Machine-learning estimates for known or invented materials

InxGa1−xAs (x = 0.4375)/InP interface on a (001) AlAs0.6875Sb0.3125 substrate by ML-HSE06 + spin-orbit coupling (remark: this method failed a lab check) => ΔEc (InP relative to In0.4375Ga0.5625As) 0.26 eV
In0.25Al0.125Ga0.625As/AlAs interface on a (110) MgS0.9375Te0.0625 substrate by ML-HSE06 + spin-orbit coupling (remark: this method failed a lab check) => ΔEc (AlAs relative to In0.25Al0.125Ga0.625As) 0.25 eV
AlSb/InAs1−xSbx (x = 0.125) interface on a (001) InP substrate by ML-HSE06 + spin-orbit coupling (remark: this method failed a lab check) => ΔEc (InAs0.875Sb0.125 relative to AlSb) -1.03 eV
InxGa1−xP (x = 0.5)/ZnTe interface on a (001) In0.125Al0.875As substrate by ML-HSE06 + spin-orbit coupling (remark: this method failed a lab check) => ΔEc (ZnTe relative to In0.5Ga0.5P) 0.64 eV
InxGa1−xSb (x = 0.5)/In0.25Al0.6875Ga0.0625Sb interface on a (001) In0.0625Al0.9375Sb substrate by ML-HSE06 + spin-orbit coupling (remark: this method failed a lab check) => ΔEc (In0.25Al0.6875Ga0.0625Sb relative to In0.5Ga0.5Sb) 0.71 eV
AlN/InxAl1−xAs (x = 0.0625) interface on a (001) GaAs substrate by ML-HSE06 + spin-orbit coupling (remark: this method failed a lab check) => ΔEc (In0.0625Al0.9375As relative to AlN) -0.71 eV
AlxGa1−xP (x = 0.3125)/In0.25Al0.25Ga0.5P interface on a (001) GaAs substrate by ML-HSE06 + spin-orbit coupling (remark: this method failed a lab check) => ΔEc (In0.25Al0.25Ga0.5P relative to Al0.3125Ga0.6875P) 0.18 eV
Al0.0625Ga0.9375As0.5P0.375Sb0.125/In0.25Ga0.75As0.25P0.75 interface on a (001) GaP0.625Sb0.375 substrate by ML-HSE06 + spin-orbit coupling (remark: this method failed a lab check) => ΔEc (In0.25Ga0.75As0.25P0.75 relative to Al0.0625Ga0.9375As0.5P0.375Sb0.125) -0.03 eV